Estimates, from a fitted model

compound | ML-estimated high-frequency dielectric constant
Mg0.96Fe0.04O [Fm-3m] = 3.02
Tm0.5Sc0.5VO4 = 4.23
O0.9Cl0.1 = 2.49
Sr3Ga0.98Al0.02N3 = 5.7
NbHSeO5 = 4.14
Tl4Ba2H2O9 = 4.67
Mg0.72Fe0.28O = 3.51
YbMgSe3 = 7.1